A fitted model's guesses for possibly hypothetical materials

compound & theory & remark & work of separation W_sep [J m-2] \\
\hline
tetragonal Ba2PbO4(001)/Th9Se2(010) [Pbam] junction & ML-r2SCAN+rVV10 & this method failed a lab check & 3.35 \\
cubic Ni3Si(100)/tetragonal Cu2ZnSnS4(001) junction & ML-r2SCAN+rVV10 & this method failed a lab check & 2.98 \\
orthorhombic Ca2SiO4(110)/hexagonal BaAgSb(10-12) junction & ML-r2SCAN+rVV10 & this method failed a lab check & 0.98 \\
cubic Cu2O(111)/tetragonal Pb2ZrTiO6(110) [perovskite (100)] junction & ML-r2SCAN+rVV10 & this method failed a lab check & 1.57 \\
trigonal MgCl2(0001)/TiO2(101) [P42/mnm] junction & ML-r2SCAN+rVV10 & this method failed a lab check & 0.26 \\
monoclinic MoTe2(001)/tetragonal ZnP2(001) junction & ML-r2SCAN+rVV10 & this method failed a lab check & 0.39 \\
orthorhombic CaSO4(010)/monoclinic NbAs2(10-1) junction & ML-r2SCAN+rVV10 & this method failed a lab check & 0.33 \\
cubic ZnSe(100)/tetragonal SrAu2O4(100) junction, lattice match 2 & ML-r2SCAN+rVV10 & this method failed a lab check & 1.98 \\
cubic MgTe2(100)/cubic PbSe(110) junction, lattice match 2 & ML-r2SCAN+rVV10 & this method failed a lab check & 0.45 \\
hexagonal LaCu2(10-11)/rhombohedral Ba3P2O8(01-15) junction & ML-r2SCAN+rVV10 & this method failed a lab check & 0.91 \\
tetragonal CuBSe2(101)/tetragonal CdZnTe2(100) [zincblende (110)] junction & ML-r2SCAN+rVV10 & this method failed a lab check & 0.54 \\
cubic Ge(110)/rhombohedral RbNdS2(10-14) junction, lattice match 2 & ML-r2SCAN+rVV10 & this method failed a lab check & 0.56 \\
Fd-3m LaPt2(111) on Fm-3m Cu(100), fit 3 & ML-r2SCAN+rVV10 & this method failed a lab check & 2.82 \\
orthorhombic PtSi(100)/orthorhombic LaScO3(100) junction, lattice match 2 & ML-r2SCAN+rVV10 & this method failed a lab check & 1.89 \\
Fddd TiGe2(111) on Pnma SrCo2S2(001) & ML-r2SCAN+rVV10 & this method failed a lab check & 1.41 \\
cubic Mo3Ga(110)/monoclinic Ba3As14(011) junction, lattice match 2 & ML-r2SCAN+rVV10 & this method failed a lab check & 3.05 \\